Approximate values from a learned model for materials that may not exist (not simulated directly)

ML-r2SCAN+rVV10 run on LiH (100) [Fm-3m] on W (110) [Im-3m], lattice match 2 finished: shortest distance across = 1.82 Å
ML-DFT (r2SCAN) run on monoclinic AuAgTe4 [No. 10] finished: reflectance (650 nm) = 59.6 %